At the ML-RPBE level, a (11-20) slab of NiTh<sub>5</sub>N<sub>4</sub> (R3m, rhombohedral) shows a RPBE adsorption energy of N of -1.81 eV.
According to ML-DFT (r2SCAN), a (110) slab of ScPdAuIn (F-43m, cubic) has an E<sub>ads</sub> of NH<sub>3</sub> (r2SCAN) of -1.07 eV.
At the ML model of the study of adsorption in HSE06 (starting from r2SCAN+rVV10's structures) level, the (210) surface of IrMn2 (Fm-3m) shows an E<sub>ads</sub>(O) from HSE06 of -0.68 eV.
At the ML model of the study of adsorption in HSE06+D4 (starting from r2SCAN+rVV10's structures) level, a (102) slab of cadmium thioaluminate (CdAl<sub>2</sub>S<sub>4</sub>) (I-42m, tetragonal) shows a S adsorption energy (HSE06+D4) of 0.42 eV.
According to an ML model of the study of adsorption in HSE06 (starting from r2SCAN's structures), the (100) surface of Sb2Se5 (C2/c) has a NH<sub>3</sub> adsorption energy (HSE06) of -0.43 eV.
At the ML-RPBE level, a (310) slab of CsCoCr<sub>4</sub>S<sub>8</sub> (F-43m, cubic) shows a RPBE adsorption energy of C of 3.64 eV.
According to ML-DFT (r2SCAN), a (111) slab of TiNiGe (Pnma, orthorhombic) has an adsorption energy E<sub>ads</sub> of F at the r2SCAN level of -1.98 eV.
According to ML-RPBE, a (111) slab of SmPtSn<sub>2</sub> (Cmcm, orthorhombic) has a RPBE adsorption energy of S of -1.21 eV.
At the ML-RPBE level, a (01-12) slab of Na<sub>2</sub>ZrTe<sub>3</sub> (R-3, rhombohedral) shows a RPBE adsorption energy of H of 0.94 eV.
At the ML-RPBE level, a (-113) slab of NaBiSe<sub>2</sub> (C2/c, monoclinic) shows a RPBE adsorption energy of H of 1.05 eV.
According to an ML model of the study of adsorption in HSE06+D4 (starting from r2SCAN's structures), the (100) surface of AgZn2AlSe4 (I-42m) has a H adsorption energy (HSE06+D4) of 0.85 eV.
According to an ML model of the study of adsorption in HSE06 (starting from r2SCAN's structures), a (100) slab of Ce<sub>3</sub>TaC<sub>4</sub> (Pm-3m, cubic) has an E<sub>ads</sub>(N) from HSE06 of -1.28 eV.
At the ML model of the study of adsorption in HSE06 (starting from r2SCAN's structures) level, a (10-10) slab of ordered Ba<sub>0.5</sub>Sr<sub>0.5</sub>Au<sub>2</sub> (P6/mmm, hexagonal) shows an E<sub>ads</sub>(H) from HSE06 of -0.16 eV.
According to ML-RPBE, the (211) surface of HfFeRhSn (F-43m) has a RPBE adsorption energy of Cl of -1.96 eV.
At the ML model of the study of adsorption in HSE06 (starting from r2SCAN's structures) level, a (100) slab of CaSi<sub>4</sub>O<sub>9</sub> (C2, monoclinic) shows a CH<sub>3</sub> adsorption energy (HSE06) of 0.72 eV.
At the ML-BEEF-vdW, on RPBE's structures level, a (100) slab of Hf<sub>3</sub>Zr<sub>7</sub>Cr<sub>2</sub>SiC<sub>10</sub> (Cmcm, orthorhombic) shows a BEEF-vdW oxygen adsorption energy E<sub>ads</sub> of -1.78 eV.